{"compound": "MoPd3Pt3", "space_group": "P63/m", "system": "(10-11) surface", "method": "ML-BEEF-vdW, on RPBE's structures", "adsorption energy of H by BEEF-vdW [eV]": -0.4}
{"compound": "CuScZrS4(110) surface", "space_group": "Imma, no. 74", "method": "ML-RPBE", "adsorption energy of N by RPBE [eV]": 1.5}
{"compound": "Cu2AuGa3(011) surface", "space_group": "Immm, no. 71", "method": "an ML model of the study of adsorption in HSE06+D4 (starting from r2SCAN's structures)", "adsorption energy of CO by HSE06+D4 [eV]": -0.5}
{"compound": "Pd3Ca2(110) surface", "space_group": "Cmcm, no. 63", "method": "an ML model of the study of adsorption in HSE06+D4 (starting from r2SCAN's structures)", "adsorption energy of H by HSE06+D4 [eV]": -0.7}
{"compound": "ordered Hf0.125Zr0.5Ti0.375Si(100) surface", "space_group": "P2/c, no. 13", "method": "an ML model of the study of adsorption in HSE06 (starting from r2SCAN's structures)", "adsorption energy of H by HSE06 [eV]": -0.2}
{"compound": "Nb6Pt5", "space_group": "Ibam", "system": "(010) surface", "method": "ML-DFT (r2SCAN)", "adsorption energy of O by r2SCAN [eV]": -2.5}
{"compound": "P4S3(011) surface", "space_group": "Pnma, no. 62", "method": "an ML model of the study of adsorption in HSE06+D4 (starting from r2SCAN's structures)", "adsorption energy of S by HSE06+D4 [eV]": 0.7}
{"compound": "Ca7In10(0001) surface", "space_group": "R-3m, no. 166", "method": "ML-RPBE", "adsorption energy of Cl by RPBE [eV]": -2.3}
{"compound": "Sr5Sn3", "space_group": "I4/mcm", "system": "(112) surface", "method": "ML-RPBE", "adsorption energy of H by RPBE [eV]": -0.6}
{"compound": "YbPt3Pd(102) surface", "space_group": "P4mm, no. 99", "method": "an ML model of the study of adsorption in HSE06+D4 (starting from r2SCAN+rVV10's structures)", "adsorption energy of CO by HSE06+D4 [eV]": -2.3}
{"compound": "Cu2MoGa(101) surface", "space_group": "I4/mmm, no. 139", "method": "ML-DFT (r2SCAN)", "adsorption energy of F by r2SCAN [eV]": -1.2}
{"compound": "TmPtAs(0001) surface", "space_group": "P6_3/mmc, no. 194", "method": "ML-DFT (r2SCAN)", "adsorption energy of NH3 by r2SCAN [eV]": -1.3}
{"compound": "ZnAlSiP3(130) surface", "space_group": "Cm, no. 8", "method": "an ML model of the study of adsorption in HSE06+D4 (starting from r2SCAN's structures)", "adsorption energy of H by HSE06+D4 [eV]": -0.2}
{"compound": "BiPtTiO6(100) surface", "space_group": "P2_1/c, no. 14", "method": "ML-DFT (r2SCAN)", "adsorption energy of H by r2SCAN [eV]": -1.7}
{"compound": "Sc8Ga2Ge(110) surface", "space_group": "C2/m, no. 12", "method": "an ML model of the study of adsorption in HSE06+D4 (starting from r2SCAN's structures)", "adsorption energy of F by HSE06+D4 [eV]": -3.3}
{"compound": "ordered Na0.25Li1.75MgGe(21-34) surface", "space_group": "R-3m, no. 166", "method": "ML-RPBE", "adsorption energy of H by RPBE [eV]": 0.0}